These calculated values have been blurred a little, so none is exact.

If you need the metastable E(+5/+6) - E_VBM for a defect pair of nitrogen incorporated on the oxygen sublattice and an oxygen vacancy (NO–VO) in A-type lanthanum(III) oxide (remark: N_O–v_O(+6) has rearranged away from the named sites; N_O–v_O(+6) may not be converged; a level of N_O–v_O may be missing), approximate r2SCAN gives 1.0 eV.
For a substitutional Bi impurity (Ge or Si site) at the Ge-on-Si(001) interface (areal density 1.69 × 10¹⁴ cm⁻²), we find the approximate r2SCAN energy on the substitutional site in the first atomic layer of Ge relative to the main interface site to be 0.06 eV.
In approximate r2SCAN (VASP, relaxed), the electron SBH shift associated with substitutional S on Si site 23, coordinated by 7 Ti, 1 Ge and 1 Si, in the amorphous layer at the Ti0.50(Si,Ge)0.50/Si0.5Ge0.5 interface (wide sample 3) is 0.13 eV.
Turning to platinum hopping between interstitial positions in rutile tin(IV) oxide (charge state +2), the approximate r2SCAN 3D migration energy E_m (upper bound) amounts to about 1.64 eV.
Going by approximate r2SCAN+rVV10 with HSE06 band edges, the Schottky barrier Φ_p for I4/m Zr5Te4(100) on Pa-3 MgSe2(110) (remark: this method failed a lab check: a barrier's change between two metals on one substrate) should be about 1.50 eV.
Our approximate r2SCAN estimate of the migration energy in the (0 0 1) plane for nickel hopping between interstitial positions in zinc monoxide (charge state +2, unpaired electrons: 2) is 0.86 eV.
Based on approximate r2SCAN, the energy of the highest saddle point for an impurity jump for Sc migration by the vacancy mechanism in ZnO (P63mc, wurtzite, on Zn's site, paired with a vacancy of Zn, charge -1) is estimated at 0.67 eV.
For Cr migration by the vacancy mechanism in TiC (Fm-3m, rock-salt, on Ti's site, paired with a vacancy of Ti) (remark: The search reached its limit of time before it had tried every likely hop, so a lower path is likelier than usual; The C atoms round a vacancy of Ti can bond to each other in many ways, of which a search meets only some), the 3D migration barrier at the approximate r2SCAN level of theory is about 6.5 eV.
Approximate HSE06 + spin-orbit coupling valence-band offset (first layer minus the second layer) for the Hg0.625Mg0.375S0.8125Se0.1875/Cd0.75Zn0.25Se heterojunction, pseudomorphic on ZnTe(001): -0.06 eV.
The approximate PBE0 number for the pairing energy ((La(Zr)-Si(Zr))^{+2} formed from La(Zr)^{+1} + Si(Zr)^{+1}, isolated defects minus complex) of a defect pair of lanthanum incorporated on the zirconium sublattice and silicon incorporated on the zirconium sublattice (LaZr–SiZr) in monoclinic zirconium oxide (P21/c, monoclinic) (remark: the host may rearrange around La_Zr–Si_Zr(+2); the host may rearrange around La_Zr(+1)) is about 0.51 eV.
The valence-band offset (bottom layer minus the top layer) for SnSe2/WTe2 bilayer (remark: unreliable, as it has next to no gap; this method failed a lab check: barrier for holes), according to approximate r2SCAN+rVV10 with HSE06 band edges, is about 1.7 eV.
The value we adopt for the approximate HSE06 + spin-orbit coupling valence-band offset (first layer minus the second layer) of the AlSb0.5625As0.4375/Al0.1875Ga0.8125As0.5625Sb0.4375 heterojunction, pseudomorphic on AlAs0.4375Sb0.5625(001) is about -0.22 eV.
At the approximate HSE06 level, the E_CBM - E(0/+1) for a defect pair of carbon incorporated on the oxygen sublattice and magnesium incorporated on the silicon sublattice (CO–MgSi) in α-quartz silicon(IV) oxide (P3221, trigonal) (remark: C_O–Mg_Si(+1) may not be converged) is 3.6 eV.
